Compound  Symmetry  Functional  Im(ε) at 633 nm
Ag2In4Ga  C2/m  ML-r²SCAN  22.5
CaORh4  F-43m  ML-r²SCAN  20.0
Zr3C  Immm  ML-r²SCAN  15.7
LaOs2  Fd-3m  ML-r²SCAN  32.0
Hf8Mg4ZnIn  P-6  ML-r²SCAN  22.4
LaNi2GeB  P4/nmm  ML-r²SCAN  13.8
Pd2Mo3V2  C2/m  ML-r²SCAN  35.0
Ti2TaN2  R-3m  ML-r²SCAN  20.7
HfMg6Sc2Ag2Pd4  I-4m2  ML-r²SCAN  12.9
BaCa2Zn  Immm  ML-r²SCAN  6.8
GaIrCu2  I4/mmm  ML-r²SCAN  17.8
TaAl2Ga6IrAu4  R-3m  ML-r²SCAN  21.2
TlV8Se14S2  P2/m  ML-r²SCAN  10.1
Pd2Si2Al  Immm  ML-r²SCAN  18.6
Ni2AgGe2  P4/mbm  ML-r²SCAN  24.0
Ti6MnGe2  P-62m  ML-r²SCAN  20.0
Ca2InBi5  I4/mmm  ML-r²SCAN+rVV10  17.7
Y3RhIr2Ge2Sn  Amm2  ML-r²SCAN  14.7
CaMgMn18Nb2Mo2  P6/mmm  ML-r²SCAN  25.8
Y2Ir5As2  Pbcm  ML-r²SCAN  23.9
Ca3ScAl3  C2/m  ML-r²SCAN  14.9
Th3Al3Ga14Ag2  P21/m  ML-r²SCAN  32.6
SmMn4Sb2  I4/mcm  ML-r²SCAN  16.1
Ti3CIn  Cmcm  ML-r²SCAN  18.5
Cd2GeTe  Cmcm  ML-r²SCAN+rVV10  16.0
Ir2Zn5  C2/c  ML-r²SCAN  19.9
Rh2NiSn  I4/mmm  ML-r²SCAN  25.5
Sc3Cr4Si4  Immm  ML-r²SCAN  19.8
YRhCu6  P4/mmm  ML-r²SCAN  20.3
Hf2ReIr9Pd2  P1  ML-r²SCAN  34.8
Ca3Al12Hg2Bi4  P-4m2  ML-r²SCAN  30.3
Ba2Mg3In4Ta  P-4m2  ML-r²SCAN  17.2